# Machine-learning estimates for materials that may not exist (not calculations)

ML-r²SCAN run on Ag2STe2 (space group C2/m) finished: compression modulus = 38.2 GPa